Surrogate-model predictions

With ML-predicted HSE, we obtain for Nᵢ–Lu(Ce) in fluorite cerium dioxide a binding energy (positive if they attract) (Lu_Ce(-1) + N_i(0) → Lu_Ce–N_i(-1)) of 0.46 eV.